ML estimates for real and hypothetical materials

RaRe2O8 (R32), O migration by the vacancy mechanism, charge: -2, path: the easiest by ML-r2SCAN on a learned potential's paths → diffusion barrier 0.61 eV
Sc4ZnAl3 (Im-3m) by ML-r2SCAN → estimated energy band gap 0.00 eV
orthorhombic MgYNbMoN$_{4}$ (Aea2) by ML-r2SCAN → bulk modulus K 242 GPa
hexagonal TiAg$_{3}$ intermetallic (P6$_{3}$/mmc), (10-10) surface by ML-r2SCAN → vacuum work function 4.45 eV
monoclinic OsBr$_{6}$F$_{2}$ (001) (P2$_{1}$/c) by ML-r2SCAN → specific surface energy 0.06 J/m^2
CsRbZnTiO4 (I-4) by ML-HSE06 → estimated energy band gap 5.32 eV
Mg2Mn8Se5S5 (P21) by ML-r2SCAN+rVV10, without spin-orbit coupling, over all directions → electron effective mass 4.2 m₀
Ba5Nb4O15 (P-3m1), Ba and Nb on each other's sites, charge: 0 by ML-r2SCAN → ΔE for site exchange of a nearby atom pair 4.68 eV